Estimates for ideal, clean interfaces

At the ML-estimated r2SCAN+rVV10 level, Gd2BiO2(103) on CuAl2(101) shows a work of separation of 1.35 J/m².
According to ML-estimated r2SCAN+rVV10, the Sn(100)/YVO4(100) interface (remark: this method failed a lab check: a work of adhesion's change between two substrates) has a work of separation of 0.43 J/m².
According to ML-estimated r2SCAN+rVV10, trigonal La2O3(0001) on BiO2(111) has a work of separation of 1.84 J/m².
According to ML-estimated r2SCAN+rVV10, ThNi2(10-10) on Fe3Al2Si4(010) has a work of separation of 4.77 J/m².
According to ML-estimated r2SCAN+rVV10, Cmcm TiSi2(001) on Fm-3m TbAs(100) has a work of separation of 1.34 J/m².
At the ML-estimated r2SCAN+rVV10 level, CdP2(010) on Rb2SnCl6(100) shows a work of separation of 0.37 J/m².
At the ML-estimated r2SCAN+rVV10 level, FeNi3(111) on YB2(10-11) shows a work of separation of 3.14 J/m².
At the ML-estimated r2SCAN+rVV10 level, HfB12(110) on BaZnF4(010) (remark: this method failed a lab check: work of separation) shows a work of separation of 1.3 J/m².
According to ML-estimated r2SCAN+rVV10, Ca(100) on ZrPtGe(100) has a work of separation of 2.74 J/m².
According to ML-estimated r2SCAN+rVV10, PdCu3(111) on SrZn2P2(0001) (remark: this method failed a lab check: work of separation) has a work of separation of 1.91 J/m².
At the ML-estimated r2SCAN+rVV10 level, the Pb(001)/tungsten carbide-structured TaN(10−10) interface (remark: this method has passed no lab check, and failed one on pairs that react) shows a work of separation of 0.84 J/m².
At the ML-estimated r2SCAN+rVV10 level, TiSe2(0001) on LiO(10-12) (remark: this method failed a lab check: work of separation) shows a work of separation of 0.49 J/m².
At the ML-estimated r2SCAN+rVV10 level, TiIr3(110) on CaZrO3(100) (remark: this method failed a lab check: work of separation) shows a work of separation of 2.6 J/m².
According to ML-estimated r2SCAN+rVV10, Pm-3m CsBr(110) on Fd-3m Lu2Sn2O7(110) has a work of separation of 0.48 J/m².
According to ML-estimated r2SCAN+rVV10, PtSn2(110) on TaMoN(001) has a work of separation of 1.27 J/m².
At the ML-estimated r2SCAN+rVV10 level, Ca3V2O8(201) on Sr3P2O8(01-15) shows a work of separation of 1.73 J/m².
According to ML-estimated r2SCAN+rVV10, hexagonal MoS2(0001) on Ba3As2O8(0001) has a work of separation of 0.34 J/m².
At the ML-estimated r2SCAN+rVV10 level, HfH2(112) on Sc3InN(100) shows a work of separation of 2.71 J/m².
At the ML-estimated r2SCAN+rVV10 level, CrSb(0001) on monoclinic HfZrO4(001) [ferroelectric hafnia (100)] (remark: this method failed a lab check: work of separation) shows a work of separation of 1.28 J/m².
According to ML-estimated r2SCAN+rVV10, the Cd(0001)/MoO2(010) interface (remark: this method has passed no lab check, and failed one on pairs that react) has a work of separation of 0.65 J/m².
According to ML-estimated r2SCAN+rVV10, ZrH2(101) on tetragonal BaTiO3(100) (remark: this method failed a lab check: work of separation) has a work of separation of 1.71 J/m².
At the ML-estimated r2SCAN+rVV10 level, I4/mmm In(110) on Fm-3m Ag(111) shows a work of separation of 1.55 J/m².
At the ML-estimated r2SCAN+rVV10 level, SrP(10-10) on AgBr(100) shows a work of separation of 1.42 J/m².
At the ML-estimated r2SCAN+rVV10 level, Ti(0001) on PtCoO2(01-12) shows a work of separation of 5.13 J/m².